Estimated by a model fitted to DFT

crystal; system; theory; remark; result
baddeleyite-type HfO₂; fluorine–niobium complex (F(O)–Nb(Hf)); surrogate HSE06; shallow levels aren't counted; (1+/0) level relative to the valence band maximum 4.12 eV
GaN; magnesium–yttrium complex (Mg(Ga)–Y(Ga)); ML-predicted HSE06; shallow levels aren't counted; (0/1-) level relative to the valence band maximum 0.21 eV